{"formula": "junction between Ge and InAsSb (Sb fraction 0.5) on InP(110)", "xc": "ML-HSE06 with spin–orbit coupling", "remark": "this method failed a lab check", "electron barrier from the first layer into the second [eV]": 0.17}
{"formula": "NiP₃ deposited on Ge (001)", "xc": "ML-r2SCAN with HSE06 band edges", "remark": "this method failed a lab check", "electron barrier [eV]": 0.42}
{"formula": "Cu₂CdSiSeS₃", "sg": "Cm", "case": "F_{S} center", "xc": "ML-DFT-HSE06", "remark": "further charges may be stable", "transition level above valence band (0/-1) [eV]": 1.93}
{"formula": "(101̄1) Ce₃Fe₆Te₈Se₄ surface", "sg": "P3̄m1", "xc": "ML-DFT-r2SCAN", "surface energy [J/m²]": 0.33}
{"formula": "Fm-3m YB12(100) on Pbam PbZrO3(001)", "xc": "ML-r2SCAN+rVV10 with HSE06 band edges", "remark": "this method failed a lab check", "electron barrier [eV]": 0.53}
{"formula": "zinc beryllium telluride ZnBeTe₂", "sg": "R3m", "xc": "ML-DFT-r2SCAN", "formation energy [eV per atom]": -0.49}
{"formula": "La₃NiSiS₇", "sg": "P1", "case": "V_{La} center, at the chemical potential limit most favorable to the defect", "xc": "ML-r2SCAN with HSE06 band edges", "remark": "further charges may be stable", "formation energy with Fermi level in mid gap [eV]": 1.20}
{"formula": "Sr solute in Pt at 750 K", "xc": "ML-DFT-r2SCAN", "free energy of segregation to grain boundaries [eV]": -1.47}